ML-r2SCAN predicts that Li4Al3Ir3O12Cl [P-43n] (remark: without LO-TO splitting) has a top optical phonon of 848 cm-1.
ML-r2SCAN+U predicts that MnAlO(AsO4) [P21/c] (remark: without LO-TO splitting) has a top optical phonon of 981 cm-1.
ML-r2SCANh gives MgZnTi2O6 [R3] (remark: without LO-TO splitting) a top optical phonon of 739 cm-1.
ML-r2SCAN+U gives Na5Co3F14 [P21/c] (remark: without LO-TO splitting) a top optical phonon of 602 cm-1.
ML-r2SCAN gives Ba(ClO4)2 [P21/c] (remark: without LO-TO splitting) a top optical phonon of 1232 cm-1.
ML-r2SCAN gives Ca2Pb2ZrTi3O12 [P1] (remark: without LO-TO splitting) a top optical phonon of 817 cm-1.
ML-r2SCAN+rVV10 predicts that CdZnSi2As4 [I-4] (remark: without LO-TO splitting) has a top optical phonon of 398 cm-1.
ML-r2SCAN predicts that HgGaAlGeAs4 [Pc] (remark: without LO-TO splitting) has a top optical phonon of 340 cm-1.